Estimated by a model fitted to DFT

crystal	method	remark	result
Pm-3m NbIr3(100) on P4/nmm LaCuOS(101)	ML-estimated r²SCAN+rVV10	this method failed a lab check: work of separation	work of separation per unit area 2.4 J m⁻²
film of β-Mo₂N(001) on rhombohedral CuFeO₂(01-12)	ML-estimated r²SCAN+rVV10	this method failed a lab check: work of separation	work of separation per unit area 2.4 J m⁻²
film of cubic NdSe(100) on tetragonal Sr₂TiO₄(001)	ML-estimated r²SCAN+rVV10	this method failed a lab check: work of separation	work of separation per unit area 0.9 J m⁻²
film of hexagonal Ta₂GaC(0001) on InSe(0001) [P6₃/mmc]	ML-estimated r²SCAN+rVV10	this method failed a lab check: work of separation	work of separation per unit area 1.9 J m⁻²
film of trigonal Sb₂Te(0001) on cubic ZnS(111)B	ML-estimated r²SCAN+rVV10	this method failed a lab check: work of separation	work of separation per unit area 0.4 J m⁻²
film of cubic LaRh₂(100) on tetragonal BaWO₄(001)	ML-estimated r²SCAN+rVV10	this method failed a lab check: work of separation	work of separation per unit area 1 J m⁻²
film of pyrite-type CuS₂(100) on body-centered tetragonal In(001)	ML-estimated r²SCAN+rVV10	-	work of separation per unit area 0.9 J m⁻²
film of tetragonal FePt(101) on γ-AgI(111)B	ML-estimated r²SCAN+rVV10	this method failed a lab check: work of separation	work of separation per unit area 1.2 J m⁻²
AgMg(110)/Al-terminated aluminium diboride-type AlB₂(0001) stack	ML-estimated r²SCAN+rVV10	this method has passed no lab check, and failed one on pairs that react	interface separation energy 1.9 J m⁻²
film of bcc Nb(110) on hcp Lu(10-11)	ML-estimated r²SCAN+rVV10	-	work of separation per unit area 3.3 J m⁻²
film of cubic GaSb(111)A on cubic PbSe(111)	ML-estimated r²SCAN+rVV10	-	work of separation per unit area 0.6 J m⁻²
film of cubic LaPd₃(111) on cubic RuAl(100)	ML-estimated r²SCAN+rVV10	-	work of separation per unit area 3.5 J m⁻²
I4/mcm W2B(211) on Fddd Sc2Te3(001)	ML-estimated r²SCAN+rVV10	this method failed a lab check: work of separation	work of separation per unit area 1.7 J m⁻²
film of trigonal SiTe₂(10-10) on trigonal Ti₂O(01-11)	ML-estimated r²SCAN+rVV10	-	work of separation per unit area 2 J m⁻²
film of SiO₂(001) [P4₁2₁2] on cubic YN(100)	ML-estimated r²SCAN+rVV10	-	work of separation per unit area 2.9 J m⁻²
P63/mmc Ru(10-11) on F-43m BeSe(100)	ML-estimated r²SCAN+rVV10	this method failed a lab check: work of separation	work of separation per unit area 2.2 J m⁻²